Surrogate-model predictions

According to estimated HSE06, the nearest-neighbour configuration of Lu on the Hf sublattice and Ni at a site normally held by Hf in monoclinic HfO2 has a pair binding energy at total charge -2 of -0.02 eV.